Rb₄Si₂₄; ML-estimated bulk modulus B; 82 GPa